Estimates, from a fitted model

Columns: ML-estimated band gap [electronvolts]; ML-estimated ion-clamped dielectric constant; ML-estimated melting point [K]; ML-estimated formation enthalpy [eV/atom]; ML-estimated highest Γ-point phonon frequency [cm⁻¹]
In0.64Ga0.36As0.7P0.3 | 1.04 10.7 1193 -0.35 335
In0.4Al0.6Ag1.75Sb5.75Se11 | 1.02 13.2 799 -0.31 278
ZnIn4S7 | 2.36 6.3 1344 -0.76 368
Al1.82Cu0.18S2.8 | 3.12 5.7 1374 -1.3 504
NaBi(SO3)2 [Pnma, No. 62] | 3.60 3.48 879 -1.5 1046
K1.8Cs0.2NaI3 | 5.40 2.85 800 -1.6 144
Tb3NbO7 | 3.73 4.41 2319 -3.6 844
In3Ag3Se8Ge | 1.47 7.3 1063 -0.44 274
Nd6TeO12 [R-3, No. 148] | 4.08 4.00 2368 -3.3 662
Cs2NaVBr6 [Fm-3m, No. 225] | 2.22 3.26 867 -1.7 240
Ce0.6Eu0.4O1.925 | 2.97 5.5 2641 -3.7 524
CsSb0.95Gd0.05S6 | 2.21 5.1 744 -0.53 463
ZrS0.15O1.85 | 4.38 5.1 2469 -3.7 712
Nd2Mn3As4S12 [C2/m] | 1.59 8.2 1067 -0.9 379
RbCu4(BS3)3 | 2.37 5.5 996 -0.52 895
CsPbI2.53Br0.47 | 1.92 4.97 778 -1.1 117
NiRh2O4 | 1.78 6.6 1713 -1.0 631
Cu2Zn0.78Cd0.22SnS4 | 1.47 7.3 1249 -0.58 358
KBi0.3La0.7Ti2O6 [Pm-3m] | 3.12 5.5 1825 -3.2 800
Sr0.8Ca0.2CuO2 | 1.21 5.8 1623 -2.0 596
KCd2Nb3O10 | 3.41 4.43 1538 -2.5 894
Si3GaAgSe8 | 2.52 6.4 1027 -0.57 509
La0.5Sb0.5HSe [P63/mmc, No. 194] | 1.33 7.9 918 -0.9 1388
CdGa2Se3.76S0.24 | 2.48 6.3 1266 -0.76 310
Sr(OH)Br | 5.75 2.94 979 -2.2 2593
SrHf0.36Ti0.64O3 [Pm-3m, No. 221] | 3.34 4.78 2458 -3.5 743
Al2ZnW2S8 | 1.55 7.4 1403 -1.0 500
K4NbSb15S27 | 1.64 8.6 839 -0.51 364
RbEuTl4Te8 | 0.30 12.8 815 -0.55 187
Li0.85Cs0.15Cl | 8.64 2.62 803 -2.2 271
Zn0.97Cd0.03Te | 2.24 7.2 1466 -0.60 187
In0.5Ga1.5HgSe4 | 1.85 7.4 1142 -0.60 268